Estimates for ideal, clean interfaces

Q: What does surrogate r²SCAN+rVV10 give for PtIn2(110) on top of BaSrTi2O6(100) [perovskite (110)] (remark: this method failed a lab check: work of separation)?
A: The work of separation is 0.9 J/m².

Q: What does surrogate r²SCAN+rVV10 give for Fm-3m AgBr(100) on P21/m Bi2In4S9(100)?
A: The work of separation is 0.4 J/m².

Q: What does surrogate r²SCAN+rVV10 give for ZrS2(0001) on top of KF(100)?
A: The work of separation is 0.2 J/m².

Q: What does surrogate r²SCAN+rVV10 give for ZrRu(111) on top of GaAs(111)B (remark: this method failed a lab check: work of separation)?
A: The work of separation is 3.3 J/m².